Predictions of a model fitted to DFT for possibly hypothetical materials (not first-principles results)

melt-quenched amorphous Se₀.₄₈Ge₀.₂₄Ga₀.₂₁Si₀.₀₇; ML-r²SCAN+D3 (remark: a learned potential made the glass); formation energy E_f -0.29 eV/atom
melt-quenched amorphous Se₀.₅₆Te₀.₂₄Sb₀.₂; ML-r²SCAN+D3 (remark: a learned potential made the glass); formation energy E_f -0.03 eV/atom